Estimated by a model fitted to DFT

Formula  Symmetry  Case  Theory  Remark  Result
diamond cubic Si  Fd3̄m  defect pair of a substitutional Pt dopant and interstitial vanadium  ML-HSE06  shallow levels aren't counted  transition level above valence band (+2/+1) 0.04 eV
α-Al₂O₃  -  N(O)–S(O) pair  estimated HSE06  -  binding energy (positive if they attract) (N_O(+3) + S_O(+2) → N_O–S_O(+5)) 0.34 eV
cubic Sc2O3  Ia-3  Ba on Sc's site next to Ga on Sc's site  ML-HSE06  shallow levels aren't counted  transition level above valence band (+2/+1) 0.13 eV
tetragonal SrTiO3  I4/mcm  Sb on Sr's site next to a vacancy of Sr  ML-estimated HSE06  -  binding energy (positive if they attract) (Sb_Sr(-1) + v_Sr(-2) → Sb_Sr–v_Sr(-3)) -0.03 eV
monoclinic ZrO₂  -  Be(Zr)–Vac(Zr) pair  ML-HSE06  shallow levels aren't counted  transition level above valence band (-2/-4) 2.22 eV
periclase (MgO)  -  Sn(Mg)–Y(Mg) pair  ML-estimated HSE06  -  binding energy (positive if they attract) (Fermi level at the valence band's top) -0.86 eV
monoclinic HfO₂  -  In(Hf)–Mnᵢ pair  ML-estimated HSE06  shallow levels aren't counted  transition level above valence band (+2/+1) 2.24 eV
orthorhombic Si₂N₂O  -  W hopping between interstitial positions, q=+3  estimated r2SCAN  -  migration barrier 1.12 eV